ML estimates (not calculations):

[ML-DFT (r2SCAN)] Mg2YTaO6 (R3, no. 146): vibrational free energy (298 K) = 46 meV/atom
[ML-DFT (r2SCAN)] HfBi (Cmcm, no. 63): wavelength (dip in reflectance) = 442 nm
[ML-DD-r2SCANH] CMg3O4 (Pm-3m): excess of the least direct gap over the band gap by DD-r2SCANH = 0.06 eV
[ML-r2SCAN+U] Ca2PFeO6 (P2_1/m, no. 11): largest spin moment within a sphere = 3.9 μB
[ML-DFT (r2SCAN)] Ti2Ni3Ir3W4 (I4/mmm, no. 139): cohesive energy = 6.8 eV/atom
[ML-r2SCAN+rVV10 and r2SCAN] Ag2TeSe2S (Cc): hole polaron mass = 0.8 m_e
[ML-DFT (r2SCAN)] CaZr3Cu (P2_1/m, no. 11): resistivity times mean free path along best axis = 18 ×10⁻¹⁶ Ω m²
[ML-DFT (r2SCAN)] Gd2In3P2 (C2/m): interband ε2 (1.25 eV) = 26
[ML-DFT (r2SCAN)] Yb3Ir3Co8 (Immm, no. 71): Debye temperature = 289 K
[ML-r2SCAN+rVV10] BiOCl (R-3m): cohesive energy = 3.6 eV/atom
[ML-r2SCAN+rVV10] Pr(LiSO3)(SO3) (Pca2_1, no. 29): distance to the next conduction band = 0.0 eV
[ML-r2SCAN+U and HSE06] SrFeSi2O6 (C2/c, no. 15): highest polar longitudinal frequency = 1115 cm-1